Machine-learning estimates for materials that may not exist

SrLa3Mg2Ir4 [P-4m2] / ML-DFT (r2SCAN) / imaginary part of the dielectric constant due to interband transitions at 0.75 eV 33.0
trigonal Cu₂Hf₇ [P3̄m1, #164] / ML-DFT (r2SCAN) / imaginary part of the dielectric constant due to interband transitions at 0.75 eV 61
V10MnSb5 [I422] / ML-DFT (r2SCAN) / imaginary part of the dielectric constant due to interband transitions at 0.75 eV 46.4
orthorhombic CoHfZn [Imma, #74] / ML-DFT (r2SCAN) / imaginary part of the dielectric constant due to interband transitions at 0.75 eV 44.4
tetragonal Pt₃Ti₂ [I4/mmm, #139] / ML-DFT (r2SCAN) / imaginary part of the dielectric constant due to interband transitions at 0.75 eV 33.3
orthorhombic Ag₅Al₅Sr₂ [Pmmm, #47] / ML-DFT (r2SCAN) / imaginary part of the dielectric constant due to interband transitions at 0.75 eV 28.7
monoclinic ordered Sr₂CuSb₁.₅As₀.₅ [C2/m, #12] / ML-r2SCAN+rVV10 / imaginary part of the dielectric constant due to interband transitions at 0.75 eV 1.58
tetragonal B₂GaHf₂Ru₅ [P4/mbm, #127] / ML-DFT (r2SCAN) / imaginary part of the dielectric constant due to interband transitions at 0.75 eV 31.9